These calculated values have been blurred a little, so none is exact

Compound; Symmetry; Case; Functional; Remark; Result
theta-Al2O3; C2/m; Hf_Al-Mg_Al pair; approximate HSE06; -; +1/0 ionization level above the VBM 0.27 eV
monoclinic ZrO2; -; single Si atom replacing Zr and one La atom in place of a host Zr atom side by side; approximate HSE06; the host may rearrange around La_Zr–Si_Zr(+1); +1/0 level below the conduction band minimum 4.38 eV
4H-SiC; -; Si on the C sublattice and the O_i defect side by side; approximate HSE06; -; transition level above valence band (0/-2) 3.16 eV
silicon; -; complex of a single Sn atom replacing Si and the Pt_Si substitutional defect at nearest-neighbour separation; approximate HSE06; -; 0/-1 level, VBM-referenced 1.09 eV
wurtzite AlN; -; Ge on the Al site paired with an O_N substitution; approximate HSE06; -; energy released by the reaction Ge_Al(+1) + O_N(+1) → Ge_Al–O_N(+2) -1.27 eV
2H-MoS2; P63/mmc; Nb_Mo substitutional defect as a nearest neighbour of a single S vacancy; approximate HSE06; -; binding energy (Fermi level at the valence band's top) 0.22 eV
rhombohedral YOF; -; interstitial N with charge -3; approximate r2SCAN; "In r2SCAN a form with the displaced host atom further from the guest, or the host further rearranged, lies up to 0.5 eV below the lowest compact form; In r2SCAN the search met a form with two or more host atoms on other elements' sites, 1.3 eV under the path's top"; migration enthalpy (within the (0 0 1) plane) 2.59 eV
bixbyite In2O3; -; Sn replacing an In atom next to a missing In atom; approximate HSE06; the host may rearrange around Sn_In–v_In(+1); E(+1/-2) − E_VBM 1.7 eV